Surrogate-model predictions

| formula | functional | remark | work of separation [J/m²] |
|---|---|---|---|
| TiB (001) [Pnma] on RbIO3 (11-20) [R3m] | ML-predicted r²SCAN+rVV10 | this method failed a lab check: work of separation | 5.88 |
| Bi2SiO5 (100) [Cmc21] on HgF2 (100) [Fm-3m] | ML-predicted r²SCAN+rVV10 | - | 2.21 |
| SrTe (100) [Fm-3m] on BaI2 (100) [Pnma] | ML-predicted r²SCAN+rVV10 | - | 0.37 |
| P63/mmc Zn(0001) on Fddd InOF(011) | ML-predicted r²SCAN+rVV10 | this method failed a lab check: work of separation | 0.72 |
| TaN (100) [Fm-3m] on ScSe (100) [Fm-3m] | ML-predicted r²SCAN+rVV10 | - | 1.19 |
| Fd-3m NdPt2(100) on Fm-3m PbSe(100) | ML-predicted r²SCAN+rVV10 | this method failed a lab check: work of separation | 1.54 |
| CoSi2 (111) [Fm-3m] on BaAu2P4 (001) [Fddd] | ML-predicted r²SCAN+rVV10 | this method failed a lab check: work of separation | 1.85 |
| Y2C (0001) [R-3m] on Cu3Au (111) [Pm-3m] | ML-predicted r²SCAN+rVV10 | - | 3 |
| NbIr (100) [P4/mmm] on BaSnO3 (100) [Pm-3m] | ML-predicted r²SCAN+rVV10 | this method failed a lab check: work of separation | 3.05 |
| I-43d Cu15Si4(100) on I41md NbP(001) | ML-predicted r²SCAN+rVV10 | - | 3.89 |
| SrPd5 (10-10) [P6/mmm] on Co2MnGe (111) [Fm-3m] | ML-predicted r²SCAN+rVV10 | - | 4.09 |
| R-3m Bi(0001) on P41212 TeO2(110) | ML-predicted r²SCAN+rVV10 | this method failed a lab check: work of separation | 0.33 |